Machine-learning estimates, not calculations

Bi(0001)/BaSi2O5(100) stack; surrogate r2SCAN+rVV10 (remark: this method failed a lab check: work of separation); work of separation 0.25 J/m^2
NbRh3(110)/CsBr(110) stack; surrogate r2SCAN+rVV10 (remark: this method failed a lab check: work of separation); work of separation 0.75 J/m^2
Ba2Nb5O9(001)/Ca4As2O(001) stack; surrogate r2SCAN+rVV10 (remark: this method failed a lab check: work of separation); work of separation 0.93 J/m^2
C2/c LiTa3O8(110) on R-3c Al2O3(01-12); surrogate r2SCAN+rVV10; work of separation 1.13 J/m^2